* WZnAl2 (Amm2, orthorhombic): ML-r2SCAN meta-GGA interband ε2 (1 eV) 14.0
* Zr2TaTi6VPb2 (P4/mmm): ML-r2SCAN meta-GGA interband ε2 (1 eV) 38.8
* Zr2Au6Al (R-3m, rhombohedral): ML-r2SCAN meta-GGA interband ε2 (1 eV) 37.0
* WNiRh2 (Pmmn, orthorhombic): ML-r2SCAN meta-GGA interband ε2 (1 eV) 44.8
* Y5Ti3Nb3Ga3B4 (P-3m1): ML-r2SCAN meta-GGA interband ε2 (1 eV) 31.2
* Hf5ZnSn3 (P63/mcm, hexagonal): ML-r2SCAN meta-GGA interband ε2 (1 eV) 23.5
* LaFe3Sn2 (C2/m, monoclinic): ML-r2SCAN meta-GGA interband ε2 (1 eV) 30.4
* GaAgMn3 (Cm, monoclinic): ML-r2SCAN meta-GGA interband ε2 (1 eV) 35.8
* La9Ga15Fe3SbPt4 (I4mm, tetragonal): ML-r2SCAN meta-GGA interband ε2 (1 eV) 36.8
* Zn9Fe3Ni4Pt8 (C2/m, monoclinic): ML-r2SCAN meta-GGA interband ε2 (1 eV) 44.2
* Ag3Au3In (C2/m, monoclinic): ML-r2SCAN meta-GGA interband ε2 (1 eV) 31.6
* YMgRhCo2 (C2/m): ML-r2SCAN meta-GGA interband ε2 (1 eV) 34.2
* CuZnAg2 (Cmcm): ML-r2SCAN meta-GGA interband ε2 (1 eV) 18.8
* Zr3In (I4/mmm): ML-r2SCAN meta-GGA interband ε2 (1 eV) 42.0
* nickel subsulfide (Ni3S2) (R32, rhombohedral): ML-r2SCAN meta-GGA interband ε2 (1 eV) 44.9
* K3AuGe8 (P3m1, trigonal): ML-r2SCAN meta-GGA interband ε2 (1 eV) 11.2